Approximate values: calculated results with some random noise added.

For cubic MgAl2O4(111)/tetragonal LuPO4(110), the work of separation at the approximate r²SCAN+rVV10 level of theory is about 1.37 J/m².
Note on orthorhombic Sr3Sn2O7(100)/cubic Ge(100): work of separation with approximate r²SCAN+rVV10 is 0.72 J/m².
The approximate r²SCAN+rVV10 work of separation for chalcopyrite AgAlTe2(101)/tetragonal Zr3GeO8(101) is 1.58 J/m².
Using approximate r²SCAN+rVV10, we find that the work of separation for C2/c LuNbO4(010) on Pca21 HfO2(100) is about 2.75 J/m².
The value we adopt for the approximate r²SCAN+rVV10 work of separation of a film of Au(001) on TiSi2(111) (C49 type) is about 2.25 J/m².
Q: What is the approximate r²SCAN+rVV10 work of separation for trigonal CaIr2P2(10-10)/tetragonal SnO2(110)? A: 1.50 J/m².
Note that the approximate r²SCAN+rVV10 work of separation for Im-3m Cr(100) on P63mc MoN(10-10) is about 4.2 J/m².
The entry for hexagonal Pd2Si(10-10)/cubic CoAl(110) records the approximate r²SCAN+rVV10 work of separation as 3.84 J/m².
Density functional theory with approximate r²SCAN+rVV10 puts the work of separation for a film of Fe(110) on β-NaFeO2-structured LiGaO2(010) (remark: this method failed a lab check: a work of adhesion's change between two substrates) at about 1.60 J/m².
Approximate r²SCAN+rVV10 predicts the work of separation for F-43m BeTe(111)B on R3m InSe(0001) to be about 0.1 J/m².
What does approximate r²SCAN+rVV10 give for the work of separation of hexagonal AuSn(0001)/cubic AlP(110) (remark: this method failed a lab check: work of separation)? 0.88 J/m².
[approximate r²SCAN+rVV10] The work of separation for CuPd(110) on PbF2(111) (fluorite structure) (remark: this method failed a lab check: a work of adhesion's change between two substrates) is about 0.9 J/m².
